Task: estimate the ML-r2SCAN shifted to the HSE06 gap result for Fr3PuF8 in I4/mmm.
Answer: direct optical absorption coefficient α at λ = 589 nm 0.0 per μm